According to ML-r²SCAN, Pt₅TaSi in P4/mmm has an ε2^inter(0.75 eV) of 24. According to ML-r2SCAN+U, Ba2GdPuO6 in Fm-3m has a highest lattice vibrational frequency of 724 1/cm. According to ML-r²SCAN, Pt₁₅ZrMn₄ in P2₁/m has a reflectivity for light of wavelength 550 nm of 60 %. According to ML-r²SCAN, KHfO₅As in Pna2₁ has a frequency of the strongest IR mode of 721 1/cm. At the ML-r²SCAN level, ordered In₀.₁₂₅Al₀.₈₇₅As in F4̄3m (T = 300 K) shows a heat-capacity-weighted anharmonic phonon linewidth as a percentage of frequency of 0.3. At the ML-r²SCAN level, Ti₂La₂N₅ in C2/m shows a σ_abs/V for a small spherical nanoparticle in water at λ = 700–1350 nm of 3.8 μm²/μm³. At the ML-r2SCAN+rVV10 with HSE06 band edges level, a rhombohedral Bi₂Te₂Se(0001)/hexagonal Al₅C₃N(0001) heterostructure, lattice match 2 shows an Ec(Bi₂Te₂Se) - Ec(Al₅C₃N) of -2.4 eV. At the ML-r2SCAN+rVV10 with HSE06 band edges level, platinum at the sulfur position (Pt_S) in EuPS₃ in P2₁/c (growth conditions most conducive to defect formation) (remark: further charges may be stable) shows a defect formation energy at the valence band maximum (q = -1) of 3.4 eV. According to ML-r²SCAN, RuMo₅V₆ in Immm has a largest atom-resolved magnetic moment of 0.5 μB. At the ML-r²SCAN level, GaBa₂RbS₄ in I4̄2m (T = 300 K) shows a wave-like tunneling share of κL in percent of 13. At the ML-r2SCAN with HSE06 band edges level, Zn on Si's site in Si in Fd-3m (remark: further charges may be stable) shows an acceptor level (1-/0) below Ec of 0.9 eV. According to ML-r2SCAN+rVV10, BeCuAgGeSe4 in P-1 has a κL,min of 0.60 W/m·K. At the ML-r2SCAN+rVV10 level, TiSrSb₂ in R3̄m shows an ε2^inter(0.5 eV) of 16. According to ML-HSE, GaVMn₃P₂O₁₃ in P1 has a n of 2.0. At the ML-r²SCAN level, SnRhSc₂ in Amm2 shows a visible transmittance T_vis at a film thickness of 10 nm of 27 %. At the ML-r²SCAN level, V15AgC8 in Cm shows a highest lattice vibrational frequency of 767 1/cm. At the ML-r²SCAN level, Sn₇CoTi₄ in I4̄m2 shows an average speed of sound of 3.0 km s⁻¹. According to ML-r2SCAN+rVV10 shifted to the HSE06 gap, Ba₂AsF₁₀H in P1̄ has an estimated absorption threshold measured from the band-gap energy of 0.29 eV. At the ML-r2SCAN+U+rVV10 level, WNa₂OCl₅ in I4mm shows an electron mass parallel to the c-axis of 4 m_e. According to ML-r²SCAN, AuIrInTa in Pmmm has a lowest plasmon frequency of 14 eV. According to ML-r²SCAN, AlGa₂Sr in R3̄m has an ε2^inter(3 eV) of 17. At the ML-r2SCAN+rVV10 level, OsY₆Cl₁₁ in C2/m shows a valence-band density-of-states effective mass of 3.7 m_e. At the ML-r²SCAN level, FeZnGe2 in P4/nmm shows a largest atom-resolved magnetic moment of 2.4 μB. According to ML-r²SCAN, Mg2RhSi in P63/mmc has a localized surface plasmon resonance quality factor −ε1/ε2 at 633 nm of 0.1. At the ML-r²SCAN level, ZnNiTi in P6₃/mmc shows an average speed of sound of 3.3 km s⁻¹. At the ML-HSE level, SrCs₂GeO₄ in P2₁/c shows an estimated direct band gap of 5.0 eV. According to ML-r²SCAN, Ga₄Au₃PtTb₂ in P4̄m2 has a plasma frequency along the direction where it is lowest of 4.2 eV. According to ML-r²SCAN, In₂Y₂Se in R3̄m has a shear wave velocity of 2.0 km s⁻¹. At the ML-r²SCAN level, Nb₄Ba₄Te₁₁ in Cmmm shows a C44 of 17 GPa. At the ML-DD-r2SCANH with spin-orbit coupling level, HgMg₂Se₂O₃ in P312 shows an excess of the smallest direct bandgap over the fundamental bandgap at the DD-r2SCANH level of 0.21 eV. According to ML-r²SCAN, Ti5In2C3 in R-3m has a Pugh's ratio B/G of 1.3. According to ML-r²SCAN, Hf4Ga2SiAg2Ru2 in R3m has an ε2^inter(5 eV) of 10.